According to ML-HSE, NaAgTa2O6 (10-11) in R3, No. 146 (from the bulk band edges) has an E_vac − E_VBM of 7.03 eV.

According to ML-r2SCAN+rVV10, Sr3GaP3 (001) in Cmce, No. 64 has a γ_surf of 0.62 J/m2.

According to ML-HSE06, on the structure from r2SCAN, Ca2FeO3Cl in P4/nmm, No. 129 has an ε_∞ of 3.90.

At the ML-r2SCAN+rVV10 level, amorphous (ZrO2)0.87(Ta2O5)0.13 (remark: a learned potential made the glass) shows a Young's modulus E of 130 GPa.

At the ML-r2SCAN+rVV10 level, amorphous Ga23Ge13Te39Se25 (at.%) (remark: a learned potential made the glass) shows a volumetric mass density of 5.10 g/cm^3.

At the ML-r²SCAN level, largely disordered PbRu on amorphous HfO2 with 2 O/nm² between them (remark: a learned potential made the glass; this method failed a lab check) shows a WF_eff of 4.72 eV.

According to ML-r2SCAN and r2SCAN+rVV10, Zr2Se3S3 in Pm, No. 6 has a static dielectric constant ε_0 of 10.8.

According to ML-r²SCAN, amorphous N74La26 oxynitride with 20% N (remark: a learned potential made the glass) has an ε_s of 11.4.

At the ML-r2SCAN+U level, HgCd2F6 in P-3m1, No. 164 (remark: without LO-TO splitting) shows a highest phonon wavenumber at q = 0 (without LO–TO splitting) of 408 1/cm.

According to ML-r2SCAN+rVV10 with HSE06 band edges, pyrochlore La2Zr2O7 (110) with an orthorhombic AlGaN2 (100) [wurtzite (11-20)] overlayer has an E_v(film) - E_v(substrate) of 1.11 eV.

According to ML-r2SCAN+rVV10, Sr2IrTaO6 in P2_1/c, No. 14 has a shear elastic modulus of 75 GPa.

At the ML-r²SCAN level, magnesium in silver at 400 K shows a free energy of solute segregation to grain boundaries of -0.16 eV.